Estimated by a model fitted to DFT

ML-estimated HSE run on m-ZrO2, Hf-on-Zr substitution next to a Re-on-Zr substitution finished: E_bind for (Hf_Zr–Re_Zr)′′ formed from Hf_Zr^× + Re_Zr′′ (energy cost of separating the pair) = 0.01 eV
surrogate HSE run on ordered Hf0.5Zr0.5O2 [Pc], O vacancy next to a N interstitial, alloy in an ordered configuration finished: E_bind for (V_O–N_i)^•••• formed from V_O^•• + N_i^•• (energy cost of separating the pair) = 0.13 eV
ML-estimated HSE run on zincblende ZnS, Sc-on-Zn substitution next to a Be interstitial finished: E_bind for (Sc_Zn–Be_i)^• formed from Sc_Zn^• + Be_i^× (energy cost of separating the pair) = 0.66 eV
ML-estimated HSE run on α-Al2O3, Cr interstitial next to the O self-interstitial finished: E_bind for (Cr_i–O_i)′ formed from Cr_i^• + O_i′′ (energy cost of separating the pair) = 1.64 eV
ML-estimated HSE run on cubic Y2O3 [Ia-3], Hf-on-Y substitution next to a Mg-on-Y substitution finished: E_bind for (Hf_Y–Mg_Y)^• formed from Hf_Y^• + Mg_Y^× (energy cost of separating the pair) = 0.17 eV
surrogate HSE run on baddeleyite-type HfO2, F interstitial next to a Li interstitial finished: E_bind for (F_i–Li_i)^× formed from F_i′ + Li_i^• (energy cost of separating the pair) = 0.67 eV
ML-estimated HSE run on h-BN [P63/mmc], C on N's site next to Nb on B's site finished: E_bind for EF at the CBM (energy cost of separating the pair) = 0.03 eV
estimated HSE run on zinc-blende GaAs [F-43m], F on As's site next to Ga on As's site finished: E_bind for (F_As–Ga_As)^•• formed from F_As^•• + Ga_As^× (energy cost of separating the pair) = 0.53 eV
estimated HSE run on CuAu-type In0.5Ga0.5As, Sn-on-In substitution next to a F interstitial, alloy in an ordered configuration finished: E_bind for EF at midgap (energy cost of separating the pair) = 0.36 eV
ML-estimated HSE run on tungstenite (WS2) [P63/mmc], N-on-S substitution next to a Be interstitial finished: E_bind for EF at the VBM (energy cost of separating the pair) = 2.18 eV
ML-HSE run on 4H-SiC [P63mc], B-on-Si substitution next to a F-on-C substitution finished: E_bind for (B_Si–F_C)^× formed from B_Si′ + F_C^• (energy cost of separating the pair) = 1.64 eV
ML-HSE run on HfSiO4 [I41/amd], Nb on Hf's site next to interstitial Na finished: E_bind for (Nb_Hf–Na_i)′′ formed from Nb_Hf′ + Na_i′ (energy cost of separating the pair) = 0.93 eV
ML-predicted HSE run on zircon (ZrSiO4), Sb-on-Si substitution next to a N interstitial finished: E_bind for neutral pair from neutral constituents (energy cost of separating the pair) = 2.85 eV
ML-estimated HSE run on monoclinic Ga2O3, Ge-on-Ga substitution next to a Cr interstitial finished: E_bind for (Ge_Ga–Cr_i)^• formed from Ge_Ga^• + Cr_i^× (energy cost of separating the pair) = 0.11 eV
estimated HSE run on wurtzite ZnO [P63mc], C-on-O substitution next to a Ti-on-Zn substitution finished: E_bind for (C_O–Ti_Zn)^• formed from C_O′ + Ti_Zn^•• (energy cost of separating the pair) = 1.67 eV
surrogate HSE run on ceria (CeO2), B-on-Ce substitution next to a Ga-on-Ce substitution finished: E_bind for neutral pair from neutral constituents (energy cost of separating the pair) = 1.09 eV
ML-estimated HSE run on cubic BAs [F-43m], C on As's site next to W on B's site finished: E_bind for (C_As–W_B)′ formed from C_As′ + W_B^× (energy cost of separating the pair) = 0.8 eV
estimated HSE run on alpha-SnO [P4/nmm], As on Sn's site next to interstitial H finished: E_bind for neutral pair from neutral constituents (energy cost of separating the pair) = 1.11 eV
surrogate HSE run on α-quartz SiO2, Ca-on-Si substitution next to a Cu interstitial finished: E_bind for neutral pair from neutral constituents (energy cost of separating the pair) = 6.89 eV
ML-HSE run on InGaZnO4 [P2/m], Nb on Zn's site next to Re on Ga's site, an ordered alloy finished: E_bind for EF at the VBM (energy cost of separating the pair) = -3.47 eV
surrogate HSE run on 3C-GaP, Mo-on-Ga substitution next to a Zn-on-Ga substitution finished: E_bind for neutral pair from neutral constituents (energy cost of separating the pair) = 1.57 eV
ML-estimated HSE run on diamond cubic Si, Co interstitial next to a Fe interstitial finished: E_bind for (Co_i–Fe_i)^•• formed from Co_i^• + Fe_i^• (energy cost of separating the pair) = -0.18 eV
ML-predicted HSE run on beta-Si3N4, Se-on-N substitution next to a K interstitial finished: E_bind for (Se_N–K_i)′′ formed from Se_N′ + K_i′ (energy cost of separating the pair) = 0.25 eV
ML-estimated HSE run on 2H-WSe2, Nb-on-W substitution next to a Cu interstitial finished: E_bind for EF at the CBM (energy cost of separating the pair) = 0.33 eV